ML-r²SCAN with spin–orbit coupling gives KBO3F5 (space group #14) a SOC-corrected r2SCAN band gap of 1.4 eV.